Estimated by a model fitted to DFT

surrogate r2SCAN+rVV10 gives Ni(111) [Fm-3m] on top of Cu₂ZnSiTe₄(110) [I-42m] (remark: this method failed a lab check: work of separation) a work of separation (WoS) of 1.23 J m-2.

surrogate r2SCAN+rVV10 predicts that Nb₅B₆(010) [Cmmm] on top of Mn₂Au(001) [I4/mmm] has a work of separation (WoS) of 4.96 J m-2.

surrogate r2SCAN+rVV10 predicts that Cmc21 BaMgF4(010) on R-3m KErS2(10-14) has a work of separation (WoS) of 0.66 J m-2.

surrogate r2SCAN+rVV10 predicts that HfO₂(100) [Pca2₁] on top of Li₂Se(111) [Fm-3m] has a work of separation (WoS) of 0.55 J m-2.

surrogate r2SCAN+rVV10 predicts that Pnnm Zr2Se(010) on Immm Nb3B4(101) has a work of separation (WoS) of 3.91 J m-2.

surrogate r2SCAN+rVV10 predicts that Na₂S(110) [Fm-3m] on top of BiAlO₃(11-20) [R3c] has a work of separation (WoS) of 1.12 J m-2.

surrogate r2SCAN+rVV10 predicts that VIr₃(111) [Pm-3m] on top of Rh₂P(111) [Fm-3m] has a work of separation (WoS) of 3.51 J m-2.

surrogate r2SCAN+rVV10 predicts that Pbam PbZrO3(001) on P-4m2 AlInAs2(001) [zincblende (100)] has a work of separation (WoS) of 1.14 J m-2.

surrogate r2SCAN+rVV10 predicts that Hf(0001) on In2O3(11−20) (corundum structure) (remark: this method failed a lab check: a work of adhesion's change between two substrates) has an interfacial cleavage energy of 4.79 J m-2.

surrogate r2SCAN+rVV10 gives Y₅Si₃(10-10) [P6₃/mcm] on top of Ni₃Ge(110) [Pm-3m] a work of separation (WoS) of 4.25 J m-2.

surrogate r2SCAN+rVV10 predicts that LaH₂(111) [Fm-3m] on top of Pt₂Si(112) [I4/mmm] has a work of separation (WoS) of 2.62 J m-2.

surrogate r2SCAN+rVV10 predicts that I4/mmm ZrAl3(001) on I4/mcm Zr2Ni(101) has a work of separation (WoS) of 3.44 J m-2.

surrogate r2SCAN+rVV10 gives Fm-3m HfC(100) on Fm-3m RbI(100) (remark: this method failed a lab check: work of separation) a work of separation (WoS) of 0.34 J m-2.

surrogate r2SCAN+rVV10 gives I-4 Zr3Te(110) on Pm-3n Mo3Si(110) a work of separation (WoS) of 4.65 J m-2.

surrogate r2SCAN+rVV10 predicts that Sn(100) [I4₁/amd] on top of MoN(10-10) [P6₃mc] has a work of separation (WoS) of 1.48 J m-2.

surrogate r2SCAN+rVV10 predicts that the CdF₂(110)/Ru(0001) interface (remark: this method failed a lab check: a work of adhesion's change between two substrates) has an interfacial cleavage energy of 1.41 J m-2.

surrogate r2SCAN+rVV10 gives the ZnTiO₃(10−14)/Re(0001) interface (remark: this method failed a lab check: a work of adhesion's change between two substrates) an interfacial cleavage energy of 1.75 J m-2.

surrogate r2SCAN+rVV10 predicts that the TaB(111)/Au(001) interface (remark: this method has passed no lab check, and failed one on pairs that react) has an interfacial cleavage energy of 3.3 J m-2.

surrogate r2SCAN+rVV10 gives In(001) [I4/mmm] on top of SrCN₂(01-12) [R-3m] (remark: this method failed a lab check: work of separation) a work of separation (WoS) of 0.44 J m-2.

surrogate r2SCAN+rVV10 gives Mo₃Te₄(01-12) [R-3] on top of Ni₂In₃(01-11) [P-3m1] a work of separation (WoS) of 0.83 J m-2.

surrogate r2SCAN+rVV10 predicts that Pbcn Mo2C(010) on P42/mnm SnO2(100) (remark: this method failed a lab check: work of separation) has a work of separation (WoS) of 2.72 J m-2.

surrogate r2SCAN+rVV10 predicts that CuInS₂(101) [I-42d] on top of Na₂Te(111) [Fm-3m] has a work of separation (WoS) of 0.36 J m-2.

surrogate r2SCAN+rVV10 gives Nb₅Se₄(100) [I4/m] on top of InSe(0001) [P-6m2] (remark: this method failed a lab check: work of separation) a work of separation (WoS) of 0.17 J m-2.

surrogate r2SCAN+rVV10 gives Pm-3m YZn(110) on C2221 BaNb2O6(010) (remark: this method failed a lab check: work of separation) a work of separation (WoS) of 1.55 J m-2.

surrogate r2SCAN+rVV10 gives HfTe₂(0001) [P-3m1] on top of BaS₃(101) [P-42₁m] (remark: this method failed a lab check: work of separation) a work of separation (WoS) of 0.32 J m-2.

surrogate r2SCAN+rVV10 predicts that I4/mmm SrGa4(103) on Im-3m W(110) has a work of separation (WoS) of 3.07 J m-2.

surrogate r2SCAN+rVV10 gives the BaO-ended BaSnO₃(001)/Co(0001) interface (remark: this method failed a lab check: a work of adhesion's change between two substrates) an interfacial cleavage energy of 0.83 J m-2.

surrogate r2SCAN+rVV10 gives BaI₂(001) [Pnma] on top of Pr₂O₂S(0001) [P-3m1] a work of separation (WoS) of 0.39 J m-2.

surrogate r2SCAN+rVV10 predicts that Zr₃Ge(100) [P4₂/n] on top of TaN(10-10) [P-62m] has a work of separation (WoS) of 4.69 J m-2.

surrogate r2SCAN+rVV10 gives Bi₂SiO₅(100) [Cmc2₁] on top of AlGa₃N₄(010) [Cm] [wurtzite (11-20)] a work of separation (WoS) of 2.9 J m-2.

surrogate r2SCAN+rVV10 predicts that R-3c Ni3C(11-23) on P63/mmc Ru(10-10) has a work of separation (WoS) of 4.47 J m-2.

surrogate r2SCAN+rVV10 gives YMg(100) [Pm-3m] on top of MoTe₂(001) [P2₁/m] a work of separation (WoS) of 1.75 J m-2.